Estimated by a model fitted to DFT

Crystal, Theory, Remark, Interface separation energy [J m-2]
Rh₂P (111) on top of Ti₃O (0001), ML-r²SCAN+rVV10, -, 4.47
P6/mmm YSi2(10-10) on P4/mmm TaRu(110), ML-r²SCAN+rVV10, -, 3.52
HgIn (101̄4) on top of V₂O₅ (001), ML-r²SCAN+rVV10, this method failed a lab check: work of separation, 1.04
HoRh (110) on top of Ti₅Si₄ (101), ML-r²SCAN+rVV10, -, 3.09